In place of calculations or measurements, all entries below give a machine-learned model's estimate of what the named method would yield. Some random noise has been added.

Note on the Sn(100)/rock salt-type TaN(001) interface after the addition of 6.2e14 atoms/cm² of H (remark: this method has passed no lab check, and failed one on pairs that react): work of adhesion (energy per area to part the interface into relaxed surfaces, leaving the impurity where the energy is lower) with estimated r2SCAN+rVV10 is 0.97 J/m².
Estimated r2SCAN | the Pd(111)-on-sinoite-type Si2N2O(110) interface carrying O at 3/4 monolayer coverage (remark: not checked against measurements) | relaxed separation energy per unit area | 1.79 J/m2
Estimated work of separation (relaxed separated slabs minus the joined interface, per unit area, with the impurity on its preferred side) for the Cu(111)/Si-ended X1 oxyorthosilicate-type La2SiO5(010) interface after the addition of B at 3/4 monolayer coverage (remark: this method failed a lab check: a work of adhesion's change between two substrates) (estimated r2SCAN+rVV10): 1.1 J/m².
The relaxed adhesion energy (work per area to split the interface, minimized over which surface keeps the impurity) obtained with estimated r2SCAN+rVV10 for Bi(0001) deposited over 7.2 Zr atoms per square nanometre on Mo-ended rhombohedral MoB2-type MoB2(0001) (remark: this method has passed no lab check, and failed one on pairs that react) is 2.84 J/m2.
The predicted relaxed separation work (lower of the values for leaving the impurity on the film or on the substrate) for a layer of NiAl(110) on a substrate of N-ended Ta2N(-12-11) (ε-Fe2N structure) with 3.9 Cl atoms per square nanometre sandwiched between them (remark: not checked against measurements), using estimated r2SCAN, is about 0.02 J/m².
The estimated r2SCAN+rVV10 functional places the interfacial work of separation (both surfaces relaxed, impurity retained by the one that binds it more strongly) for Tl(0001) on NbB(111) (CrB structure) with 13.4 O atoms per square nanometre trapped beneath the film (remark: this method has passed no lab check, and failed one on pairs that react) at 0.7 J/m².
The relaxed work of separation (cost per unit area of detaching the film, with the impurity on the more favourable face) for CuAu(101) bonded to Co2Si-type Ni2Si(210) with 6.4 atoms/nm² of C in between (remark: not checked against measurements), according to estimated r2SCAN, is about 1.94 J/m2.
The value we adopt for the estimated r2SCAN relaxed work of adhesion of the Nb(110)/rock salt-type LiF(110) boundary decorated with N at a coverage of 3/4 ML (remark: not checked against measurements) is about 1.3 J/m².
For Au(111) on rock salt-type VC(001) with an amount of O equivalent to 0.58 ML between them (remark: not checked against measurements), we find the estimated r2SCAN relaxed interfacial work of separation to be about 0.1 J/m².
Checked the estimated r2SCAN+rVV10 interfacial work of separation for an interface holding 1.4e15 atoms/cm² of Cl between RuAl(110) and spinel-type MgAl2O4(001) (remark: this method failed a lab check: a work of adhesion's change between two substrates) and got about 0.6 J/m².
Applied to Re(0001) on Ta-ended CuAl2-type Ta2B(001) with 4.0 atoms/nm² of C trapped beneath the film (remark: this method has passed no lab check, and failed one on pairs that react), estimated r2SCAN+rVV10 gives the relaxed film-substrate work of separation as 5.4 J/m².
If you need the work of separation after relaxation for a layer of Ni(001) on a substrate of matlockite-type BiOCl(001) with 9.3 H atoms per square nanometre sandwiched between them (remark: not checked against measurements), estimated r2SCAN gives 0.23 J/m².
Using estimated r2SCAN, we find that the separation energy per unit area (after relaxation, impurity kept on the side that minimizes the energy) for the Sb(0001)/MnP-type NiSi(111) stack with B at 11.4 atoms per nm² between the layers (remark: not checked against measurements) is about 0.6 J/m².
This section concerns the Al(111)/V-ended aluminium diboride-type VB2(0001) stack with Ti at a coverage of 2/3 ML between the layers (remark: this method has passed no lab check, and failed one on pairs that react), whose film-substrate work of separation (including relaxation, with the impurity remaining on the surface where it is more stable) in estimated r2SCAN+rVV10 is 4.3 J/m².
The estimated r2SCAN data give the relaxed adhesion energy (work per area to split the interface, minimized over which surface keeps the impurity) for TiN(001) deposited over Cl at a dose of 3.1e14 cm^-2 on FeB-type TiSi(210) (remark: not checked against measurements) as 0.4 J/m².
Note on Au(001) on CoSi(110) (FeSi structure) with S impurities at 7.4e14 cm⁻² trapped beneath the film (remark: this method has passed no lab check, and failed one on pairs that react): relaxed film-substrate work of separation with estimated r2SCAN+rVV10 is about 0.78 J/m2.
Based on estimated r2SCAN, the work of adhesion (energy per area to part the interface into relaxed surfaces, leaving the impurity where the energy is lower) for Pd(111) bonded to VB(111) (CrB structure) with F at a coverage of 0.88 ML in between (remark: not checked against measurements) is estimated at about 0.1 J/m2.
The estimated r2SCAN functional places the work of separation for the Pb(001)-on-X2 oxyorthosilicate-type Y2SiO5(001) interface carrying 9.0e14 O atoms per square centimetre (remark: not checked against measurements) at 0.9 J/m².
